Estimates for ideal, clean interfaces

When Fm-3m Al(100) on P-3m1 La2O2Se(0001) is calculated with surrogate r2SCAN+rVV10 (remark: this method failed a lab check: work of separation), the ideal work of separation is 1 J/m^2.

When monoclinic Hf2Te (001) deposited on cubic TiRu (111) is calculated with surrogate r2SCAN+rVV10, the ideal work of separation is 2.5 J/m^2.

We ran surrogate r2SCAN+rVV10 on hexagonal FeSn (10-10) deposited on orthorhombic Pd2B (010) and found that its ideal work of separation is 2.6 J/m^2.

When hexagonal TiB2 (0001) deposited on fcc Ag (111) is calculated with surrogate r2SCAN+rVV10, the ideal work of separation is 3.7 J/m^2.

When tetragonal AgLaOS (001) deposited on cubic InAs (100) is calculated with surrogate r2SCAN+rVV10, the ideal work of separation is 1.6 J/m^2.

When orthorhombic Sc2Te3 (001) deposited on orthorhombic LaYO3 (100) is calculated with surrogate r2SCAN+rVV10, the ideal work of separation is 1.4 J/m^2.

When cubic DyH2 (110) deposited on marcasite-type CuSe2 (010) is calculated with surrogate r2SCAN+rVV10, the ideal work of separation is 2.3 J/m^2.

We ran surrogate r2SCAN+rVV10 on hexagonal PtSn (10-11) deposited on hcp Lu (0001) and found that its ideal work of separation is 3.8 J/m^2.

When tetragonal Mo5Si3 (110) deposited on orthorhombic CaCl2 (010) is calculated with surrogate r2SCAN+rVV10 (remark: this method failed a lab check: work of separation), the ideal work of separation is 0.7 J/m^2.

When the Li (110)–YOF (0001) (rhombohedral oxyfluoride type) interface is calculated with surrogate r2SCAN+rVV10 (remark: this method failed a lab check: a work of adhesion's change between two substrates), the ideal work of separation is 0.7 J/m^2.

When Pm-3m VTc(110) on R-3m Bi4Te3(10-14) is calculated with surrogate r2SCAN+rVV10 (remark: this method failed a lab check: work of separation), the ideal work of separation is 2.6 J/m^2.

When CsCl-type NdZn (111) deposited on CsCl-type NdCd (111) is calculated with surrogate r2SCAN+rVV10, the ideal work of separation is 2.8 J/m^2.